Approximate values from a learned model for known or invented materials (not first-principles results):

orthorhombic neodymium orthoferrite / ML-r2SCAN+U / equivalent Debye temperature for the first phonon frequency moment: 613 K
Sr4Ca8Se9S3 (P-43m) / ML-r2SCAN / maximum shear piezoelectric coefficient d: 2.99 pC/N